IrSn2 [P21/c] by ML-DFT (r2SCAN) → ωp 3.56 eV
amorphous Ta0.8Zr0.2O2.4/GaN by ML-r²SCAN with hybrid band edges (remark: a learned potential made the glass; this method failed a lab check) → conduction band offset (Ta0.8Zr0.2O2.4 relative to GaN) 1.29 eV